The point defect Ga_In in AgCd2InS4 (space group I-42m) was studied in ML-HSE06 (remark: further charges may be stable), where its charge-state transition level (0/−) referenced to the VBM equals 2.24 eV.

Within ML-HSE06, the point defect V_H in C4H6InN3 (space group I-42d) (remark: further charges may be stable) is found to have a charge-state transition level (0/−) referenced to the VBM of 3.55 eV.

Within ML-HSE06, P vacancy in CdP2 (space group Pna21) (remark: further charges may be stable) is found to have a charge-state transition level (0/−) referenced to the VBM of 1.13 eV.

Vanadium substituting for W in WSeS (space group P-6m2) was studied in ML-r²SCAN+rVV10 with HSE06 band edges (remark: further charges may be stable), where its charge-state transition level (0/−) referenced to the VBM equals 0.12 eV.

Li on Cd's site in Cd3GeO5 (space group P4/nmm) was studied in ML-DD-RSH-CAM (remark: further charges may be stable), where its charge-state transition level (0/−) referenced to the VBM equals 1.77 eV.

Within ML-r²SCAN with HSE06 band edges, interstitial Zn in Zn2Se (space group P43212) (remark: further charges may be stable) is found to have a charge-state transition level (0/−) referenced to the VBM of 1.28 eV.

Within ML-HSE06, Ag vacancy in AgZnGaTe3 (space group Cm) (remark: further charges may be stable) is found to have a charge-state transition level (0/−) referenced to the VBM of 0.04 eV.

Within ML-r²SCAN with HSE06 band edges, the point defect N_O in CaSiO3 (space group C2/c) (remark: further charges may be stable) is found to have a charge-state transition level (0/−) referenced to the VBM of 2.28 eV.

Within ML-DD-RSH-CAM, the point defect C_O in Li2Zr(SeO3)2F2 (space group Cmce) (remark: further charges may be stable) is found to have a charge-state transition level (0/−) referenced to the VBM of 4.79 eV.

Within ML-HSE06, the point defect V_Te in MnAl2Te4 (space group Fd-3m) (remark: further charges may be stable) is found to have a charge-state transition level (0/−) referenced to the VBM of 1.19 eV.

The point defect La_i in KLa2NbO6 (space group C2/m) was studied in ML-HSE06 (remark: further charges may be stable), where its charge-state transition level (0/−) referenced to the VBM equals 4.77 eV.

The point defect Ge_Ga in BaSr2GaO4F (space group I4/mcm) was studied in ML-r²SCAN with HSE06 band edges (remark: further charges may be stable), where its charge-state transition level (0/−) referenced to the VBM equals 4.65 eV.

Within ML-r²SCAN with HSE06 band edges, the point defect H_i in AgBi3O2(PO4)2 (space group P1) (remark: further charges may be stable) is found to have a charge-state transition level (0/−) referenced to the VBM of 2.88 eV.

The point defect Ge_Na in Na2GeSe3 (space group P2_1/c) was studied in ML-r²SCAN+rVV10 with HSE06 band edges (remark: further charges may be stable), where its charge-state transition level (0/−) referenced to the VBM equals 1.70 eV.

Within ML-HSE06, the point defect Al_Ge in Ag2GeTe2S (space group Cmc2_1) (remark: further charges may be stable) is found to have a charge-state transition level (0/−) referenced to the VBM of 0.07 eV.

The point defect Ca_Nb in Sr4Nb2O9 (space group P6_3/m) was studied in ML-r²SCAN with HSE06 band edges (remark: further charges may be stable), where its charge-state transition level (0/−) referenced to the VBM equals 1.56 eV.